Estimated by a model fitted to DFT

Task: estimate the ML-estimated HSE06 result for the nearest-neighbour configuration of I occupying one N site and Sn at a site normally held by Al in wurtzite AlN [P63mc] (remark: shallow levels aren't counted).
Answer: +1/0 level below the conduction band minimum 0.89 eV

Q: What does estimated HSE06 give for a complex of the P_O substitutional defect and one H atom in an interstitial position at nearest-neighbour separation in monoclinic HfO2 (remark: shallow levels aren't counted)?
A: The transition level below conduction band (+8/+6) is 4.84 eV.

Task: estimate the surrogate DFT-HSE06 result for a defect pair of a Te substitutional on O and vanadium at an interstitial site in IGZO [#10] (ordered alloy phase) (remark: shallow levels aren't counted).
Answer: transition level ε(2+/3+) measured down from the CBM 1.16 eV

Task: estimate the ML-HSE06 result for Li in place of one Al atom next to substitutional Lu on the Al sublattice in α-Al2O3 [R-3c] (remark: shallow levels aren't counted).
Answer: distance of the 0/-1 level below the conduction band 6.74 eV